Estimates, from a fitted model

For each compound: ML-estimated ionization potential [eV]; ML-estimated volume per atom [Å³/atom]; ML-estimated band gap [eV]; ML-estimated shear modulus [GPa]
ZrBr2.852N0.248, 6.6 29.2 1.74 9
Li3Co2Sb3, 3.9 16.97 0.29 37
Ba0.02Ca1.98N3Ta (Cmc21), 4.0 15.95 2.90 48
SnBr, 5.5 32.2 1.49 9
bromine trichloride, 7.9 28.9 2.70 4.4
LiDyAlF6, 8.8 12.28 9.16 33
cubic SrSn0.93Ta0.07O3 (Pm-3m, #221), 7.0 13.09 4.17 90
TeF2, 7.1 18.07 3.08 14
AgSbI2, 5.7 34.1 1.49 8
CaNb0.06Sn0.94O3, 7.4 12.34 4.58 80
Zn1.7Sn0.3N2, 5.5 11.67 1.60 73
AlAsS4, 6.9 24.1 2.74 12
N3.9Sb0.1, 10.0 18.72 6.19 2.2
CI3Li6NSn, 4.9 21.9 1.98 12
Zn0.2Sn1.8N2, 5.3 15.15 1.49 65
cesium selenide, 3.4 44.1 3.26 5.8